# Estimates from a network trained on simulations for real and hypothetical materials (not simulated directly)

With ML-r2SCAN+rVV10, we obtain for amorphous zinc-germanium-selenium (42 at.% Zn, 37 at.% Ge and 21 at.% Se) (remark: a learned potential made the glass) a gravimetric density of 5.3 g/cm3. Calculations on amorphous cobalt-iron-boron (67 at.% Co, 21 at.% Fe and 12 at.% B) with ML-DFT (r2SCAN) (remark: a learned potential made the glass) yield a gravimetric density of 8.3 g/cm3.